Machine-learning estimates, not calculations

We ran surrogate r²SCAN+rVV10 on the Pm-3m TiTc(100)/I-42m Zr3GeO8(001) interface (remark: this method failed a lab check: work of separation) and found that its W_sep is 2.84 J m⁻².
We ran surrogate r²SCAN+rVV10 on the R-3m Sb(0001)/Fm-3m LiCl(100) interface (remark: this method failed a lab check: work of separation) and found that its W_sep is 0.26 J m⁻².
We ran surrogate r²SCAN+rVV10 on the Pnma YAlO3(110)/R-3 NiTiO3(0001) interface and found that its W_sep is 2.23 J m⁻².
We ran surrogate r²SCAN+rVV10 on the P2/c InNbO4(110)/P2_1/c Ba2TiO4(10-1) interface and found that its W_sep is 1.54 J m⁻².